# Machine-learning estimates for possibly hypothetical materials

We ran ML-HSE on C16H12N2O (P1) and found that its predicted E<sub>gap</sub> is 3.51 eV.